Surrogate-model predictions

Crystal, Functional, Remark, Result
cubic Fe (110) covered by L12 VRh3 (110), ML-r2SCAN+rVV10, -, work of separation per unit area 4.8 J/m2
Pnma Ni2Ge(100) on Cmcm TiSi2(021), ML-r2SCAN+rVV10, -, work of separation per unit area 2.9 J/m2
L21 Co2FeAl (110) covered by hexagonal Sc5Si3 (10-10), ML-r2SCAN+rVV10, -, work of separation per unit area 3.8 J/m2
R-3m RbTmO2(10-11) on F-43m CuBr(110), ML-r2SCAN+rVV10, -, work of separation per unit area 0.7 J/m2
Pm-3n V3Sn(110) on I4/mmm Pt2Si(112), ML-r2SCAN+rVV10, -, work of separation per unit area 4.9 J/m2
P3121 GaPO4(0001) on Cmcm Ca3VN3(010), ML-r2SCAN+rVV10, -, work of separation per unit area 2.6 J/m2
Al (001)/olivine-structured BeAl2O4 (100), ML-r2SCAN+rVV10, this method failed a lab check: a work of adhesion's change between two substrates, interface separation energy 1.6 J/m2
cubic CaSe (100) covered by tetragonal Sn (100), ML-r2SCAN+rVV10, this method failed a lab check: work of separation, work of separation per unit area 0.4 J/m2
tetragonal CdGeAs2 (110) covered by cubic Fe (110), ML-r2SCAN+rVV10, this method failed a lab check: work of separation, work of separation per unit area 2.5 J/m2
CsCl-type NdZn (111) covered by orthorhombic Mo2C (101), ML-r2SCAN+rVV10, -, work of separation per unit area 3.4 J/m2
orthorhombic La3TaO7 (100) covered by fcc Rh (110), ML-r2SCAN+rVV10, this method failed a lab check: work of separation, work of separation per unit area 1.4 J/m2
cubic Ca3SnO (110) covered by trigonal HfTe2 (0001), ML-r2SCAN+rVV10, this method failed a lab check: work of separation, work of separation per unit area 0.8 J/m2
orthorhombic GeSe (100) covered by tetragonal GeO2 (100), ML-r2SCAN+rVV10, -, work of separation per unit area 0.3 J/m2
rhombohedral NaHoS2 (10-14) covered by tetragonal PaAs2 (001), ML-r2SCAN+rVV10, this method failed a lab check: work of separation, work of separation per unit area 1.1 J/m2
trigonal SiO2 (10-11) covered by hexagonal Co (10-10), ML-r2SCAN+rVV10, this method failed a lab check: work of separation, work of separation per unit area 2.2 J/m2
Fm-3m Ir(100) on Ibam Na3AgO2(110), ML-r2SCAN+rVV10, this method failed a lab check: work of separation, work of separation per unit area 1.6 J/m2